Estimated by a model fitted to DFT

| Compound | Space group | Case | Functional | Remark | Result |
|---|---|---|---|---|---|
| wurtzite AlN | - | Na at an interstitial site next to the Ba_Al substitutional defect | ML-estimated HSE06 | - | binding energy (positive if they attract) (Ba_Al(+1) + Na_i(+1) → Ba_Al–Na_i(+2)) 0.12 eV |
| fluorite CaF2 | - | 1NN complex of Sn occupying one Ca site with interstitial Ni | surrogate HSE06 | shallow levels aren't counted | thermodynamic charge transition level (-1/-2) from the valence band 8.1 eV |
| rutile SnO2 | - | silicon on the tin site paired with a chromium atom at an interstitial site | ML-HSE06 | shallow levels aren't counted | transition level above valence band (+2/+1) 2.45 eV |
| monoclinic HfO2 | - | Al on Hf's site next to B on Hf's site | ML-predicted HSE06 | - | energy released by the reaction Al_Hf(-1) + B_Hf(-3) → Al_Hf–B_Hf(-4) -0.07 eV |
| TiO2 | I41/amd | +6 state of mobile interstitial Cr, anatase | ML-predicted r2SCAN | - | hopping barrier for long-range diffusion 1.92 eV |
| alpha-Al2O3 | - | substitutional Li on the Al site and the La-on-Al substitution on neighbouring sites | ML-estimated HSE06 | - | pair binding energy (La_Al(0) + Li_Al(-1) → La_Al–Li_Al(-1)) 0.94 eV |
| cubic BN | - | Ti_B-Mn_i complex | estimated HSE06 | shallow levels aren't counted | position of the +1/0 level above the VBM 3.71 eV |
| silicon | - | Si interstitial immediately neighbouring the H interstitial | estimated HSE06 | - | binding energy, neutral complex from neutral partners 2.33 eV |